ML estimates for known or invented materials (not calculations):

Ca2MgAs2 (space group No. 36)
functional: ML-r²SCAN shifted to the HSE06 gap
E_onset (direct absorption, α = 10/μm): 2.89 eV

Na2MnSn2S6 (space group No. 43)
functional: ML-r²SCAN+rVV10 shifted to the HSE06 gap
E_onset (direct absorption, α = 10/μm): 3.46 eV

InWN3 (space group No. 26)
functional: ML-r²SCAN shifted to the HSE06 gap
E_onset (direct absorption, α = 10/μm): 3.14 eV

Cd2PrOsO6 (space group No. 225)
functional: ML-r²SCAN shifted to the HSE06 gap
E_onset (direct absorption, α = 10/μm): 2.85 eV

C14H14P4Te4 (space group P-1)
functional: ML-r²SCAN+rVV10 shifted to the HSE06 gap
E_onset (direct absorption, α = 10/μm): 2.32 eV

HgC4N2H4Br2 (space group No. 12)
functional: ML-r²SCAN+rVV10 shifted to the HSE06 gap
E_onset (direct absorption, α = 10/μm): 3.97 eV

UBrH2 (space group No. 63)
functional: ML-r²SCAN+rVV10 shifted to the HSE06 gap
E_onset (direct absorption, α = 10/μm): 1.79 eV

Cs2Na3Br5 (space group C2/m)
functional: ML-r²SCAN+rVV10 shifted to the HSE06 gap
E_onset (direct absorption, α = 10/μm): 6.26 eV

Sr2AuTaO6 (space group No. 123)
functional: ML-r²SCAN shifted to the HSE06 gap
E_onset (direct absorption, α = 10/μm): 3.32 eV

Sr2PAt (space group R-3m)
functional: ML-r²SCAN+rVV10 shifted to the HSE06 gap
E_onset (direct absorption, α = 10/μm): 2.73 eV

Zn3Te2S (space group Cc)
functional: ML-r²SCAN shifted to the HSE06 gap
E_onset (direct absorption, α = 10/μm): 3.40 eV

YVSeS3 (space group No. 2)
functional: ML-r²SCAN+rVV10 shifted to the HSE06 gap
E_onset (direct absorption, α = 10/μm): 2.43 eV

KLiMgCl4 (space group No. 74)
functional: ML-r²SCAN shifted to the HSE06 gap
E_onset (direct absorption, α = 10/μm): 7.48 eV

Tl2AgPaS4 (space group No. 10)
functional: ML-r²SCAN+rVV10 shifted to the HSE06 gap
E_onset (direct absorption, α = 10/μm): 2.51 eV

Sr5TiGeO8 (space group No. 2)
functional: ML-r²SCAN shifted to the HSE06 gap
E_onset (direct absorption, α = 10/μm): 3.92 eV

CaAgSb (space group No. 127)
functional: ML-r²SCAN+rVV10 shifted to the HSE06 gap
E_onset (direct absorption, α = 10/μm): 1.70 eV